Within ML-r2SCAN+rVV10, the (11-20) surface of InGaTeS in R3m is found to have a surface energy of 0.64 J/m².
The (010) surface of Zr3MgCu8 in P2/c was studied in ML-r²SCAN, where its surface energy equals 1.77 J/m².
the CuZn$_2$O$_3$ (11$\bar{2}$1) surface in P6$_1$ was studied in ML-r²SCAN, where its surface energy equals 1.13 J/m².
the TiSc$_{11}$ (001) surface in Immm was studied in ML-r²SCAN, where its surface energy equals 1.28 J/m².
Within ML-r²SCAN, the Ca$_3$Y$_2$SnO$_4$ (110) surface in C2/m is found to have a surface energy of 0.86 J/m².
Within ML-r²SCAN, the (001) surface of NaYSi4 in I-4m2 is found to have a surface energy of 0.60 J/m².
the MgV$_2$O$_4$ (210) surface in Pnma was studied in ML-r²SCAN, where its surface energy equals 1.49 J/m².
Within ML-r2SCAN+rVV10, the LaNbF$_7$ (11$\bar{2}$) surface in C2/c is found to have a surface energy of 0.50 J/m².
Within ML-r²SCAN, the ScWC$_2$ (100) surface in Pnma is found to have a surface energy of 2.52 J/m².
the BaMgFeF$_7$ (10$\bar{2}$) surface in P2$_1$/c was studied in ML-r2SCAN+U, where its surface energy equals 0.52 J/m².
the Ba$_4$N$_2$Br$_5$ (015) surface in Immm was studied in ML-r2SCAN+rVV10, where its surface energy equals 0.35 J/m².
the Sr(SH)$_2$ (0001) surface in P$\bar{3}$m1 was studied in ML-r²SCAN, where its surface energy equals 0.05 J/m².